Estimates for ideal, clean interfaces

Ti₂N(111)/BAsO₄(100) by ML-predicted r2SCAN+rVV10 (remark: this method failed a lab check: work of separation) → work of separation 4.43 J/m^2
MnPt(110)/TlSe(100) by ML-predicted r2SCAN+rVV10 (remark: this method failed a lab check: work of separation) → work of separation 1.62 J/m^2